Task: estimate the ML-r²SCAN result for Gd2Ni2In in Cmmm, no. 65.
Answer: shear modulus 35.0 GPa